Surrogate-model predictions

At the estimated r2SCAN+rVV10 level, I4/mcm Ta2Ni(110) on P21/c MoO2(010) shows an interface separation energy of 4 J m⁻².
At the estimated r2SCAN+rVV10 level, CdCl$_2$(0001) on top of RbErO$_2$(10$\bar{1}$4) shows an interface separation energy of 0.3 J m⁻².
At the estimated r2SCAN+rVV10 level, ScRh$_3$(111) on top of ZrIr$_3$(111) shows an interface separation energy of 5.2 J m⁻².
According to estimated r2SCAN+rVV10, CoGe$_2$(201) on top of NdPdBi(110) (remark: this method failed a lab check: work of separation) has an interface separation energy of 1.9 J m⁻².
At the estimated r2SCAN+rVV10 level, P21/m Ta2Se3(10-1) on Fd-3m Si(100) (remark: this method failed a lab check: work of separation) shows an interface separation energy of 0.9 J m⁻².
At the estimated r2SCAN+rVV10 level, NaI(100) on top of Hg$_3$S$_2$Cl$_2$(100) shows an interface separation energy of 0.5 J m⁻².
At the estimated r2SCAN+rVV10 level, TiIr$_3$(110) on top of LaMg$_3$(100) shows an interface separation energy of 4.2 J m⁻².
According to estimated r2SCAN+rVV10, Ti$_3$Al(0001) on top of BaNbO$_3$(100) has an interface separation energy of 2.7 J m⁻².
At the estimated r2SCAN+rVV10 level, NbGa$_3$(001) on top of TiAl$_3$(001) shows an interface separation energy of 4.2 J m⁻².
According to estimated r2SCAN+rVV10, LaMg$_2$(110) on top of Cs$_2$TeCl$_6$(110) (remark: this method failed a lab check: work of separation) has an interface separation energy of 1.5 J m⁻².
At the estimated r2SCAN+rVV10 level, Pm-3m LaMg(100) on Pnnm NiSb2(101) shows an interface separation energy of 2.4 J m⁻².
At the estimated r2SCAN+rVV10 level, LaCu$_2$(10$\bar{1}$1) on top of LaOF(100) (remark: this method failed a lab check: work of separation) shows an interface separation energy of 1.2 J m⁻².
At the estimated r2SCAN+rVV10 level, P63/mmc ZrNi3(10-11) on P63/mmc Ru(0001) shows an interface separation energy of 4.3 J m⁻².
At the estimated r2SCAN+rVV10 level, CuAu(101) deposited on Al-terminated 211 MAX-type Ta$_2$AlC(0001) (remark: this method has passed no lab check, and failed one on pairs that react) shows a work of interfacial separation per unit area of 3.1 J m⁻².
At the estimated r2SCAN+rVV10 level, HoTl(100) on top of Gd$_2$Ti$_2$O$_7$(100) (remark: this method failed a lab check: work of separation) shows an interface separation energy of 2.5 J m⁻².
According to estimated r2SCAN+rVV10, PtSn$_2$(111) on top of CoPt(100) has an interface separation energy of 2.5 J m⁻².